Estimates, from a fitted model

Columns: ML-estimated band gap [eV]; ML-estimated melting point [K]
Tl2SnP2S6 | 2.3, 820
SnHgNa2S4 [R3c] | 2.5, 960
Mn0.38Cd0.62Cu2SnS4 [I-4] | 1.4, 1100
In6Hg2Se11 | 1.4, 1200
RbLu0.9Tb0.1S2 | 3.9, 1900
NaCeGeS4 | 2.5, 1300
Fe0.95Co0.05H2SO5 | 3.6, 770
Eu2GeS3 | 1.5, 1500
Cs0.01K1.99SiAs2 | 1.6, 1000
Ru3Ta3O11 | 0.9, 1900
Sr8.007Ge2.043Bi7.949S0.24Se23.76 | 0.72, 1200
SnAl2Se4 [Cccm] | 2.2, 1200
Bi4Cl3I0.98Br0.02O4 | 2.2, 930
Mo2SnHo2La2O13 | 3.0, 1800
Zr0.84Ti0.16Se3 [P21/m] | 1.0, 1400
KHf3Tl6SbSe11 | 1.2, 1100
HfSeO | 2.5, 2100
C2N2Hg0.12Se2.88 | 2.5, 440
HoPSe4 | 1.9, 1200
VNaCs2S4 | 2.2, 1000
Cs2Te0.95I0.05Br6 | 2.2, 990
Mg5Hf4S13 | 2.6, 1600
WAg3O4F | 2.9, 920
MgNa2Ge2S6 | 3.0, 940